Surrogate-model predictions

[ML-HSE06] cubic Y2O3 in Ia-3, complex of Cd at an Y site and substitutional Cl on the O sublattice: binding energy (positive if they attract) (Cd_Y(-1) + Cl_O(-1) → Cd_Y–Cl_O(-2)) = 1.51 eV
[estimated HSE06] rutile SnO2, single Y atom replacing Sn paired with Br at a site normally held by O at nearest-neighbour distance (remark: shallow levels aren't counted): ε(+1/0) above the valence band maximum = 0.8 eV
[estimated HSE06] C-type Sc2O3, niobium replacing a scandium atom next to a cobalt atom at an interstitial site: binding energy (positive if they attract) (Nb_Sc(0) + Co_i(-1) → Nb_Sc–Co_i(-1)) = 0.83 eV
[estimated HSE06] θ-Al2O3, extra C atom between lattice sites adjacent to one In atom in place of a host Al atom (remark: shallow levels aren't counted): transition level above valence band (-1/-2) = 5.13 eV
[ML-predicted r2SCAN] La2O3 in P-3m1, Ta substituting La and migrating via a La vacancy carrying total charge -1, hexagonal: migration barrier = 1.93 eV
[ML-predicted r2SCAN] ZnTe in F-43m, Mn(Zn) diffusing via V(Zn) in charge state -2, zinc-blende: kinetic barrier to long-range diffusion = 1.27 eV
[ML-r2SCAN] rock-salt MgO, Ge in interstitial configuration carrying total charge +4: migration enthalpy = 2.39 eV
[surrogate HSE06] bixbyite In2O3 in Ia-3, Cl_O-W_In complex: fixed-charge binding energy for Cl_O(+1) + W_In(+3) + e⁻ → Cl_O–W_In(+3) = -0.99 eV
[ML-estimated HSE06] alpha-GaN, Ge on Ga's site next to Y on Ga's site: binding energy at E_F = the conduction band's bottom = 0.06 eV
[surrogate HSE06] InGaZnO4 in P2/m, Nb substituting for In paired with substitutional Re on the In site at nearest-neighbour distance, an ordered alloy (remark: shallow levels aren't counted): (+3/+2) level measured from the valence band maximum = 2.27 eV
[ML-estimated HSE06] BN in F-43m, P atom occupying a B site paired with Sn replacing a B atom (remark: shallow levels aren't counted): +3/+1 level, VBM-referenced = 3.28 eV
[estimated HSE06] HfZrO4 in Pc, B substituting for Zr in the first coordination shell of substitutional N on the O site, an ordered alloy (remark: shallow levels aren't counted): thermodynamic charge transition level (+3/+2) from the valence band = 2 eV
[ML-estimated HSE06] wurtzite AlN, nitrogen vacancy beside strontium in place of one aluminum atom: binding energy associated with Sr_Al(0) + v_N(+1) → Sr_Al–v_N(+1) = 2.84 eV
[surrogate HSE06] α-quartz SiO2, O at an interstitial site next to B at a site normally held by Si: stabilization energy of the pair in B_Si(0) + O_i(+1) → B_Si–O_i(+1) = 2.11 eV
[ML-estimated HSE06] diamond-cubic Ge in Fd-3m, vacancy of Ge next to interstitial vanadium (V, which isn't a vacancy): pairing energy (E_F at midgap, positive = bound) = 2.65 eV
[ML-predicted r2SCAN] wurtzite BeO, +5 state of interstitially diffusing As: migration barrier = 3.63 eV